Within ML-r2SCAN with HSE06 band edges, Oᵢ in AlB₃O₆ (P2₁/c) (defect formation energy minimized over growth conditions) (remark: further charges may be stable) is found to have a midgap formation energy of 2.01 eV.
Within ML-r2SCAN with HSE06 band edges, Hᵢ in ordered Cd₀.₅Zn₀.₅S (P-4m2) (defect formation energy minimized over growth conditions) (remark: further charges may be stable) is found to have a midgap formation energy of 1.47 eV.
Within an ML model of the study of a defect (r2SCAN, against HSE06's band edges), Al(Si) in CSi (P6₃mc) (remark: further charges may be stable) is found to have a defect formation energy (DFE) with E_F at the center of the band gap, under defect-favoring growth conditions of 0.67 eV.
Within ML-r2SCAN with HSE06 band edges, Ge(K) in HoKSe₂ (P1) (defect formation energy minimized over growth conditions) (remark: further charges may be stable) is found to have a midgap formation energy of 1.25 eV.